Estimates from a network trained on simulations for known or invented materials.

Calculations on C3 Mo2 Rh5 [R-3m] with ML-DFT (r2SCAN) yield an interband part of Im ε(ω) at a photon energy of 1.5 eV of 39.
Calculations on Ca2 Na1 Sb1 [Fm-3m] with ML-r²SCAN+rVV10 yield an interband part of Im ε(ω) at a photon energy of 1.5 eV of 6.0.